Surrogate-model predictions

Task: estimate the ML-HSE06 result for La on Al's site next to Y on Al's site in wurtzite AlN (space group P63mc) (remark: shallow levels aren't counted).
Answer: transition level above valence band (+1/0) 0.58 eV

Q: What does ML-HSE06 give for a Hf_Al substitution paired with Mo on the Al site in α-Al2O3 (space group R-3c) (remark: shallow levels aren't counted)?
A: The ε(+3/+2) measured down from the conduction band edge is 5.98 eV.

Task: estimate the surrogate HSE06 result for the B_Ga-Cu_i pair in β-Ga2O3.
Answer: complex binding energy for total charge -1 0.88 eV

Q: What does ML-estimated HSE06 give for the 1NN complex of Be on the Ge sublattice with a vacancy on the Ge sublattice in zinc-blende SiGe (an ordered alloy) (remark: shallow levels aren't counted)?
A: The transition level above valence band (-2/-3) is 0.98 eV.

Task: estimate the estimated HSE06 result for Lu on Ga's site next to interstitial N in zinc-blende GaSb.
Answer: binding energy (positive if they attract) (Fermi level at the valence band's top) 0.3 eV

Q: What does ML-estimated HSE06 give for Be occupying one Zr site in the first coordination shell of the Sc_Zr substitutional defect in monoclinic ZrO2 (remark: shallow levels aren't counted)?
A: The +1/0 ionization level above the VBM is 0.72 eV.

Task: estimate the ML-predicted HSE06 result for Sc migration by the interstitial mechanism in Si3N4 (space group P63/m) (β-phase, charge +3).
Answer: energy barrier for diffusion (excluding formation) 0.35 eV

Q: What does estimated r2SCAN give for Co interstitial in charge state +2 in Y3Al5O12 (space group Ia-3d) (garnet)?
A: The kinetic barrier to long-range diffusion is 0.66 eV.

Q: What does ML-HSE06 give for Li substituting for Hf directly beside substitutional F on the O site in monoclinic HfO2 (space group P21/c) (remark: shallow levels aren't counted)?
A: The 0/-2 charge-state transition energy above the VBM is 1.5 eV.

Task: estimate the ML-predicted HSE06 result for the nearest-neighbour configuration of substitutional Nb on the W site and substitutional Ti on the W site in bulk 2H-WSe2.
Answer: binding energy for all-neutral constituents 0.06 eV

Task: estimate the ML-predicted r2SCAN result for Co on interstitial sites with charge +1 in rutile SnO2.
Answer: hopping barrier for long-range diffusion 0.48 eV

Task: estimate the ML-predicted HSE06 result for the nearest-neighbour pair of an extra Mn atom between lattice sites and the Pd_Si substitutional defect in c-Si (remark: shallow levels aren't counted).
Answer: ε(+1/0) − E_V 0.69 eV

Q: What does ML-predicted HSE06 give for the first-neighbour pair formed by one S atom in place of a host Ge atom and the Li_i defect in germanium?
A: The fixed-charge binding energy for S_Ge(0) + Li_i(+1) → S_Ge–Li_i(+1) is 0.61 eV.

Q: What does ML-HSE06 give for La occupying one Hf site in the first coordination shell of Ge on the Hf sublattice in Hf0.5Zr0.5O2 in hafnia's polar orthorhombic form, with Hf and Zr in alternate (001) planes?
A: The fixed-charge binding energy for Ge_Hf(0) + La_Hf(0) → Ge_Hf–La_Hf(0) is 0.67 eV.

Task: estimate the ML-estimated HSE06 result for Nb on Y's site next to interstitial Ni in cubic Y2O3 (space group Ia-3) (remark: shallow levels aren't counted).
Answer: ε(+3/+2) − E_V 2.36 eV

Task: estimate the surrogate HSE06 result for the V_C defect immediately neighbouring the Cl-on-C substitution in 3C-SiC.
Answer: binding energy (positive if they attract) (Cl_C(+1) + v_C(0) → Cl_C–v_C(+1)) 1.92 eV

Q: What does ML-HSE06 give for the Ti_O-C_i complex in anatase TiO2 (remark: shallow levels aren't counted)?
A: The ε(+4/+3) measured down from the conduction band edge is 0.77 eV.

Q: What does surrogate r2SCAN give for Mn on the C site paired with a C vacancy with charge +1 in C (diamond-cubic)?
A: The activation energy for migration is 7.39 eV.

Task: estimate the ML-estimated HSE06 result for the nearest-neighbour configuration of the Sc_Zn substitutional defect and substitutional Na on the Zn site in wurtzite ZnO.
Answer: complex binding energy for total charge 0 0.55 eV

Task: estimate the ML-estimated HSE06 result for substitutional Zr on the La sublattice beside a Ga_La substitution in hexagonal La2O3.
Answer: binding energy (positive if they attract) (Ga_La(+1) + Zr_La(+1) → Ga_La–Zr_La(+2)) 0.18 eV

Q: What does surrogate HSE06 give for Sr replacing a Mo atom beside Se on the S site in 2H-MoS2?
A: The binding energy (positive if they attract) (Se_S(0) + Sr_Mo(-1) → Se_S–Sr_Mo(-1)) is 0.08 eV.

Q: What does ML-predicted HSE06 give for the nearest-neighbour pair of the Ge_Si substitutional defect and interstitial N in α-quartz SiO2 (space group P3221) (remark: shallow levels aren't counted)?
A: The ε(+1/0) − E_V is 2.61 eV.

Task: estimate the ML-predicted HSE06 result for a nearest-neighbor pair of a Ca atom occupying an In site and a Ba_Ga substitution in In0.5Ga0.5As, with In and Ga in alternate (001) planes (the real alloy is mostly random).
Answer: binding energy for all-neutral constituents 0.59 eV

Task: estimate the estimated HSE06 result for the P-on-N substitution adjacent to Re substituting for Ga in wurtzite GaN.
Answer: defect-pair binding energy for P_N(0) + Re_Ga(+1) → P_N–Re_Ga(+1) 0.45 eV

Q: What does ML-predicted HSE06 give for the Y-on-La substitution paired with substitutional Sr on the La site at nearest-neighbour distance in rhombohedral LaAlO3?
A: The binding energy associated with Sr_La(0) + Y_La(+1) → Sr_La–Y_La(+1) is 0.23 eV.

Task: estimate the surrogate DFT-HSE06 result for Y substituting for Hf neighboring interstitial vanadium in zircon-type hafnium orthosilicate.
Answer: binding energy of the complex for Y_Hf¹⁻ + vanadium_i¹⁻ ⇌ (Y_Hf-vanadium_i)²⁻ (positive = bound) -0.1 eV

Task: estimate the estimated r2SCAN result for Sr migration by the vacancy mechanism in GaP (space group F-43m) (zinc-blende, on Ga's site, paired with a vacancy of Ga, charge -4).
Answer: migration barrier 2.4 eV

Task: estimate the ML-estimated HSE06 result for a nearest-neighbor pair of a sodium atom at an interstitial site and yttrium in place of one cerium atom in fluorite CeO2.
Answer: complex binding energy for total charge 0 0.44 eV

Task: estimate the ML-predicted HSE06 result for a tantalum atom occupying a tungsten site paired with a nickel interstitial in tungstenite (WS2) (space group P63/mmc).
Answer: binding energy (positive if they attract) (Ta_W(-1) + Ni_i(0) → Ta_W–Ni_i(-1)) 0.09 eV

Q: What does ML-HSE06 give for Nb on Ga's site next to interstitial Fe in zinc-blende GaAs (remark: shallow levels aren't counted)?
A: The +1/0 ionization level above the VBM is 0.79 eV.

Task: estimate the ML-estimated HSE06 result for a F_i interstitial beside a S atom occupying a N site in h-BN (space group P63/mmc).
Answer: binding energy for S_N(+1) + F_i(+1) → S_N–F_i(+2) -0.4 eV

Q: What does ML-predicted HSE06 give for arsenic replacing a calcium atom paired with tungsten replacing a calcium atom in fluorite CaF2 (remark: shallow levels aren't counted)?
A: The position of the +3/+1 level above the VBM is 4.66 eV.